Surrogate-model predictions for materials that may not exist (not first-principles results).

We ran ML-r2SCAN on K2Si3H2C3O4 in P4_2nm (at 300 K) and found that its phonon thermal conductivity of the isotopically pure crystal is 3.5 W m-1 K-1.
When ZrSb8Ir3O28 in P1 (at 300 K) is calculated with ML-r2SCAN, the phonon thermal conductivity of the isotopically pure crystal is 16.5 W m-1 K-1.
When orthorhombic holmium orthoaluminate (at 300 K) is calculated with ML-r2SCAN, the phonon thermal conductivity of the isotopically pure crystal is 11.1 W m-1 K-1.
When Mg2BeSe3 in Cc is calculated with ML-r2SCAN, the isotopically pure average lattice thermal conductivity at 300 K (r2SCAN, BTE) is 16.0 W m-1 K-1.
When La10Re2Sb12Te3O34 in P1 (temperature: 300) is calculated with ML-r2SCAN, the isotopically pure average lattice thermal conductivity at 300 K (r2SCAN, BTE) is 1.41 W m-1 K-1.
When TiCs3Si3B4 in Pnma (at 300 K) is calculated with ML-r2SCAN, the phonon thermal conductivity of the isotopically pure crystal is 1.49 W m-1 K-1.
We ran ML-r2SCAN+rVV10 on Ba3Sn2S7 in P42/mnm (at 300 K) and found that its phonon thermal conductivity of the isotopically pure crystal is 0.83 W m-1 K-1.
We ran ML-r2SCAN+rVV10 on AcAgTeSe in P21 (at 300 K) and found that its phonon thermal conductivity of the isotopically pure crystal is 0.81 W m-1 K-1.
We ran ML-r2SCAN+rVV10 on LuSbBr3 in P-3 (at 300 K) and found that its phonon thermal conductivity of the isotopically pure crystal is 1.25 W m-1 K-1.
When Cu6TiLa2Te3O5 in C2 is calculated with ML-r2SCAN, the isotopically pure average lattice thermal conductivity at 300 K (r2SCAN, BTE) is 1.05 W m-1 K-1.
When La2SrF8 in C2/m (at 300 K) is calculated with ML-r2SCAN, the phonon thermal conductivity of the isotopically pure crystal is 2.11 W m-1 K-1.
When C22H24S2 in Pmmn (at 300 K) is calculated with ML-r2SCAN+rVV10, the phonon thermal conductivity of the isotopically pure crystal is 1.96 W m-1 K-1.